Learned estimates of DFT results for possibly hypothetical materials (not calculations):

Calculations on the point defect Sb<sub>Se</sub> in ZnAlAsSe (R3m) with an ML model of the study of a defect (r²SCAN, against HSE06's band edges, with one trapped carrier's self-interaction removed) (remark: further charges may be stable) yield a defect's formation energy in mid-gap, under the growth that favours it of 0.6 eV.
With ML-r²SCAN with HSE06 band edges, we obtain for the point defect Mn<sub>Zn</sub> in Cu<sub>2</sub>ZnSiTe<sub>2</sub>S<sub>2</sub> (C2) (growth conditions giving the lowest defect formation energy) (remark: further charges may be stable) a formation energy with Fermi level in mid gap of -0.1 eV.